Surrogate-model predictions

Crystal & Symmetry & Case & Functional & Result \\
\hline
4H-silicon carbide & - & tin–nitrogen complex (Sn$_\text{C}$–N$_\text{i}$) & ML-HSE06 & pairing energy (neutral defects, positive = bound) -0.04 eV \\
cubic boron nitride & - & lithium–phosphorus complex (Li$_\text{B}$–P$_\text{N}$) & ML-estimated HSE06 & pairing energy ((Li$_\text{B}$–P$_\text{N}$)[+2] from Li$_\text{B}$[+1] + P$_\text{N}$[+1], positive = bound) 4.46 eV \\
alpha-SnO & P4/nmm & interstitial Co next to interstitial Na & estimated HSE06 & pairing energy (neutral defects, positive = bound) -0.1 eV \\
hexagonal germania & - & carbon–lutetium complex (C$_\text{Ge}$–Lu$_\text{Ge}$) & ML-estimated HSE06 & pairing energy ((C$_\text{Ge}$–Lu$_\text{Ge}$)[-1] from C$_\text{Ge}$[0] + Lu$_\text{Ge}$[-1], positive = bound) 0.86 eV \\
silicon & - & nitrogen–chromium complex (N$_\text{Si}$–Cr$_\text{i}$) & ML-estimated HSE06 & pairing energy (neutral defects, positive = bound) 2.1 eV \\
monoclinic hafnia & P2$_{1}$/c, No. 14 & lithium–vacancy complex (Li$_\text{Hf}$–V$_\text{O}$) & estimated HSE06 & pairing energy (neutral defects, positive = bound) 6.77 eV \\
monoclinic zirconium dioxide & - & strontium–nitrogen complex (Sr$_\text{Zr}$–N$_\text{i}$) & ML-estimated HSE06 & pairing energy ((Sr$_\text{Zr}$–N$_\text{i}$)[+1] from Sr$_\text{Zr}$[-1] + N$_\text{i}$[+2], positive = bound) 1.79 eV \\
InGaZnO4 & P2/m & Be on Zn's site next to Be on Zn's site, an ordered alloy & surrogate HSE06 & pairing energy (neutral defects, positive = bound) -0.02 eV \\
zinc(II) oxide & - & zirconium–vacancy complex (Zr$_\text{Zn}$–V$_\text{Zn}$) & ML-predicted HSE06 & pairing energy ((Zr$_\text{Zn}$–V$_\text{Zn}$)[0] from Zr$_\text{Zn}$[+2] + V$_\text{Zn}$[-2], positive = bound) 2.24 eV \\
zinc-blende ZnS & F-43m & Li on Zn's site next to Ta on Zn's site & estimated HSE06 & pairing energy ((Li$_\text{Zn}$–Ta$_\text{Zn}$)[0] from Li$_\text{Zn}$[-1] + Ta$_\text{Zn}$[+1], positive = bound) 0.51 eV \\
gallium(III) nitride & - & vacancy–chlorine complex (V$_\text{N}$–Cl$_\text{i}$) & ML-predicted HSE06 & pairing energy ((V$_\text{N}$–Cl$_\text{i}$)[0] from V$_\text{N}$[+1] + Cl$_\text{i}$[-1], positive = bound) 2.24 eV \\
wurtzite AlN & P63mc & S on N's site next to Sn on Al's site & surrogate HSE06 & pairing energy (Fermi energy at the conduction band edge, positive = bound) 1 eV \\
cadmium telluride & - & fluorine–gallium complex (F$_\text{Te}$–Ga$_\text{Cd}$) & ML-predicted HSE06 & pairing energy (Fermi energy at mid-gap, positive = bound) -0.15 eV \\
alpha-aluminum oxide & R$\bar{3}$c, No. 167 & zirconium–iron complex (Zr$_\text{Al}$–Fe$_\text{i}$) & estimated HSE06 & pairing energy (neutral defects, positive = bound) 1.01 eV \\
bixbyite yttria & - & cobalt–oxygen complex (Co$_\text{i}$–O$_\text{i}$) & ML-predicted HSE06 & pairing energy (neutral defects, positive = bound) 4.05 eV \\
germanium & - & aluminum–magnesium complex (Al$_\text{Ge}$–Mg$_\text{Ge}$) & ML-HSE06 & pairing energy ((Al$_\text{Ge}$–Mg$_\text{Ge}$)[-2] from Al$_\text{Ge}$[-1] + Mg$_\text{Ge}$[-2] + h⁺, positive = bound) -0.45 eV \\
CuAu-I ordered In$_{0.5}$Ga$_{0.5}$As & - & lutetium–nitrogen complex (Lu$_\text{Ga}$–N$_\text{As}$), alloy in an ordered configuration & surrogate HSE06 & pairing energy ((Lu$_\text{Ga}$–N$_\text{As}$)[0] from Lu$_\text{Ga}$[0] + N$_\text{As}$[0], positive = bound) 0.59 eV \\
sinoite (disilicon dinitride oxide) & - & carbon–calcium complex (C$_\text{O}$–Ca$_\text{Si}$) & ML-HSE06 & pairing energy (neutral defects, positive = bound) 2.33 eV \\
zinc telluride & - & gallium–oxygen complex (Ga$_\text{Te}$–O$_\text{i}$) & surrogate HSE06 & pairing energy ((Ga$_\text{Te}$–O$_\text{i}$)[0] from Ga$_\text{Te}$[0] + O$_\text{i}$[0], positive = bound) 0.61 eV \\
anatase TiO2 & I41/amd & P on Ti's site next to Te on O's site & ML-estimated HSE06 & pairing energy (Fermi energy at the conduction band edge, positive = bound) 0.72 eV \\
gallium(III) arsenide & - & iron–lithium complex (Fe$_\text{i}$–Li$_\text{i}$) & ML-predicted HSE06 & pairing energy ((Fe$_\text{i}$–Li$_\text{i}$)[+1] from Fe$_\text{i}$[0] + Li$_\text{i}$[+1], positive = bound) 0.14 eV \\
zircon-type hafnium orthosilicate & - & tellurium–titanium complex (Te$_\text{O}$–Ti$_\text{Si}$) & ML-estimated HSE06 & pairing energy ((Te$_\text{O}$–Ti$_\text{Si}$)[+2] from Te$_\text{O}$[+2] + Ti$_\text{Si}$[0], positive = bound) 1.3 eV \\
β-silicon nitride & P6$_{3}$/m, No. 176 & iron–titanium complex (Fe$_\text{Si}$–Ti$_\text{Si}$) & ML-predicted HSE06 & pairing energy ((Fe$_\text{Si}$–Ti$_\text{Si}$)[-3] from Fe$_\text{Si}$[-2] + Ti$_\text{Si}$[-1], positive = bound) -0.79 eV \\
indium(III) phosphide & - & germanium–sulfur complex (Ge$_\text{In}$–S$_\text{P}$) & ML-HSE06 & pairing energy ((Ge$_\text{In}$–S$_\text{P}$)[+2] from Ge$_\text{In}$[+1] + S$_\text{P}$[+1], positive = bound) -0.57 eV \\
2H-WSe2 & P63/mmc & Mn on W's site next to interstitial F & ML-predicted HSE06 & pairing energy ((Mn$_\text{W}$–F$_\text{i}$)[-1] from Mn$_\text{W}$[0] + F$_\text{i}$[-1], positive = bound) 0.08 eV \\
low quartz (silicon dioxide) & - & fluorine–oxygen complex (F$_\text{i}$–O$_\text{i}$) & ML-predicted HSE06 & pairing energy ((F$_\text{i}$–O$_\text{i}$)[-1] from F$_\text{i}$[-1] + O$_\text{i}$[0], positive = bound) 0.91 eV \\
ordered Hf$_{0.5}$Zr$_{0.5}$O$_{2}$ & Pc, No. 7 & silver–gallium complex (Ag$_\text{Hf}$–Ga$_\text{Hf}$), alloy in an ordered configuration & surrogate HSE06 & pairing energy (neutral defects, positive = bound) 0.94 eV \\
bixbyite In2O3 & Ia-3 & Nb on In's site next to interstitial In & ML-estimated HSE06 & pairing energy ((Nb$_\text{In}$–In$_\text{i}$)[+2] from Nb$_\text{In}$[+2] + In$_\text{i}$[+1] + e⁻, positive = bound) -0.01 eV \\
tetragonal STO & I4/mcm, No. 140 & lanthanum–chlorine complex (La$_\text{Sr}$–Cl$_\text{i}$) & estimated HSE06 & pairing energy (Fermi energy at the conduction band edge, positive = bound) 0.05 eV \\
β-Ga2O3 & C2/m & C on O's site next to interstitial N & estimated HSE06 & pairing energy (Fermi energy at mid-gap, positive = bound) 2.45 eV \\
zinc-blende Si$_{0.5}$Ge$_{0.5}$ & F$\bar{4}$3m, No. 216 & oxygen–lithium complex (O$_\text{Si}$–Li$_\text{i}$), alloy in an ordered configuration & ML-estimated HSE06 & pairing energy (neutral defects, positive = bound) 1.28 eV \\
gallium antimonide & - & lutetium–oxygen complex (Lu$_\text{Ga}$–O$_\text{i}$) & surrogate HSE06 & pairing energy (Fermi energy at the valence band edge, positive = bound) 0.29 eV \\